Crystal; Method; Remark; Result
amorphous Si85Ta15 oxynitride with 40% N; ML-HSE06; a learned potential made the glass; predicted band gap Eg including band-tail states 3.29 eV
amorphous Si63Ta21Al16 oxide; ML-r2SCAN; a learned potential made the glass; predicted band gap Eg including band-tail states 3.82 eV
Se46As43S11 glass; ML-HSE06; a learned potential made the glass; predicted electronic band gap ignoring tail states 2.22 eV
Se83Ge10Si7 glass; ML-HSE06; a learned potential made the glass; predicted electronic band gap ignoring tail states 2.39 eV
amorphous Sr49Si32Y19 oxide; ML-r2SCAN; a learned potential made the glass; predicted band gap Eg including band-tail states 4.03 eV
Si0.52La0.48OxNy glass (N/(N+O) = 0.38); ML-HSE06; a learned potential made the glass; predicted band gap Eg including band-tail states 4.07 eV
amorphous As oxynitride with 17% N; ML-HSE06; a learned potential made the glass; predicted band gap Eg including band-tail states 3.46 eV
amorphous Ge22Te8Se70; ML-HSE06; a learned potential made the glass; predicted electronic band gap ignoring tail states 2.23 eV
Sb43Te39As18 glass; ML-r2SCAN+D3; a learned potential made the glass; predicted electronic band gap ignoring tail states 0.94 eV
Te62Sb32Ga6 glass; ML-HSE06; a learned potential made the glass; predicted electronic band gap ignoring tail states 1.25 eV
SiO2-Al2O3-Y2O3-TiO2 glass (25.3 mol% Al2O3, 11.6 mol% Y2O3 and 11 mol% TiO2, balance SiO2); ML-r2SCAN; a learned potential made the glass; predicted band gap Eg including band-tail states 3.41 eV
Ta2O5/Al2O3-doped SiO2 glass (13 mol% Ta2O5 and 10.5 mol% Al2O3); ML-r2SCAN; a learned potential made the glass; predicted band gap Eg including band-tail states 3.81 eV
Y2O3-SiO2-Al2O3-Sc2O3 glass (31.6 mol% Y2O3, 8.1 mol% Al2O3 and 7.4 mol% Sc2O3, balance SiO2); ML-HSE06; a learned potential made the glass; predicted band gap Eg including band-tail states 5.61 eV
La2O3-SrO-SiO2 glass (34 mol% SrO and 24.1 mol% SiO2, balance La2O3); ML-HSE06; a learned potential made the glass; predicted band gap Eg including band-tail states 4.83 eV
amorphous Mg68Si23Ta9 oxynitride with 14% N; ML-r2SCAN; a learned potential made the glass; predicted band gap Eg including band-tail states 3.37 eV
Sb36S32Te19Si13 glass; ML-HSE06; a learned potential made the glass; predicted electronic band gap ignoring tail states 1.81 eV
Se57Sb28Ge10Ga5 glass; ML-HSE06; a learned potential made the glass; predicted electronic band gap ignoring tail states 1.94 eV
SiO2-SrO glass (37 mol% SrO, balance SiO2); ML-r2SCAN; a learned potential made the glass; predicted band gap Eg including band-tail states 4.31 eV
Te65S16As14Ge5 glass; ML-r2SCAN+D3; a learned potential made the glass; predicted electronic band gap ignoring tail states 1.04 eV
Te61Sb30As9 glass; ML-r2SCAN+D3; a learned potential made the glass; predicted electronic band gap ignoring tail states 0.93 eV
S49Ge24Te16Sb11 glass; ML-r2SCAN+D3; a learned potential made the glass; predicted electronic band gap ignoring tail states 1.70 eV
amorphous Si60Yb40 oxynitride with 17% N; ML-HSE06; a learned potential made the glass; predicted band gap Eg including band-tail states 4.26 eV
amorphous Se77Ta23 oxide; ML-r2SCAN; a learned potential made the glass; predicted band gap Eg including band-tail states 3.06 eV
GeO2-MgO glass (42 mol% MgO, balance GeO2); ML-r2SCAN; a learned potential made the glass; predicted band gap Eg including band-tail states 3.50 eV
Si0.91Mg0.09OxNy glass (N/(N+O) = 0.21); ML-HSE06; a learned potential made the glass; predicted band gap Eg including band-tail states 4.82 eV
Se42As26Ge17Si15 glass; ML-r2SCAN+D3; a learned potential made the glass; predicted electronic band gap ignoring tail states 1.60 eV
amorphous Ta55Si23Al22 oxide; ML-HSE06; a learned potential made the glass; predicted band gap Eg including band-tail states 4.81 eV
amorphous Si56Al44 oxynitride with 17% N; ML-r2SCAN; a learned potential made the glass; predicted band gap Eg including band-tail states 3.79 eV
Si0.4Ta0.37Sr0.23OxNy glass (N/(N+O) = 0.39); ML-HSE06; a learned potential made the glass; predicted band gap Eg including band-tail states 3.52 eV
amorphous Si60Al31Mg9 oxide; ML-HSE06; a learned potential made the glass; predicted band gap Eg including band-tail states 5.72 eV
Si0.61Ta0.39OxNy glass (N/(N+O) = 0.12); ML-r2SCAN; a learned potential made the glass; predicted band gap Eg including band-tail states 2.96 eV
Nb2O5-doped SiO2 glass (19 mol% Nb2O5); ML-HSE06; a learned potential made the glass; predicted band gap Eg including band-tail states 4.93 eV